ML-DFT (r2SCAN) gives HfInSc<sub>2</sub>O<sub>8</sub> in Cmmm a R at λ = 650 nm of 8 %.
ML-DFT (r2SCAN) gives In<sub>5</sub>Ga<sub>4</sub> in Cmmm a R at λ = 650 nm of 90 %.
ML-DFT (r2SCAN) predicts that AlInTa<sub>4</sub> in C2/m has a R at λ = 650 nm of 54 %.
ML-DFT (r2SCAN) gives Ca<sub>2</sub>ZrNi<sub>3</sub>P<sub>3</sub>IrAu<sub>4</sub> in Pmmm a R at λ = 650 nm of 51 %.
ML-DFT (r2SCAN) gives GaPt<sub>4</sub>Sb in P4/mmm a R at λ = 650 nm of 63 %.
ML-DFT (r2SCAN) gives ZnCuBa in P-6m2 a R at λ = 650 nm of 69 %.
ML-DFT (r2SCAN) predicts that AgPd4 in I4/m has a R at λ = 650 nm of 69 %.
ML-DFT (r2SCAN) predicts that RuLa<sub>2</sub>Ca in P2<sub>1</sub>/m has a R at λ = 650 nm of 54 %.
ML-DFT (r2SCAN) gives Mn<sub>4</sub>WNi<sub>5</sub> in P4/mmm a R at λ = 650 nm of 58 %.
ML-DFT (r2SCAN) predicts that Zn<sub>3</sub>Ag<sub>2</sub>Pd<sub>3</sub> in Pmmm has a R at λ = 650 nm of 69 %.
ML-DFT (r2SCAN) gives Rh<sub>3</sub>IrMn<sub>7</sub>Ti<sub>5</sub> in P-3m1 a R at λ = 650 nm of 58 %.
ML-r2SCAN+rVV10 predicts that Bi<sub>2</sub>GaSr<sub>2</sub>Sb<sub>4</sub> in Immm has a R at λ = 650 nm of 62 %.